Estimated by a model fitted to DFT

## HfZrO4 (hafnium zirconate) in Pc, monoclinic, Te–C defect pair (Te_O–C_Hf), compositionally ordered alloy
ML-estimated HSE06 results
E_bind (Fermi level at the host's own trapped hole's level, energy released on pairing): 3 eV

## 4H-carborundum, Mo–Be defect pair (Mo_C–Be_Si)
ML-predicted HSE06 results
remark: shallow levels aren't counted
E(0/1+) - E_VBM: 0.21 eV

## monoclinic hafnium dioxide in P21/c, monoclinic, N–K defect pair (N_i–K_Hf)
ML-predicted HSE06 results
E_bind ((K_Hf–N_i)[4−] formed from K_Hf[3−] + N_i[1−], energy released on pairing): -0.14 eV

## m-zirconium oxide, In–Hf defect pair (In_Zr–Hf_Zr)
surrogate HSE06 results
E_bind (Fermi level at the host's own trapped hole's level, energy released on pairing): -0.02 eV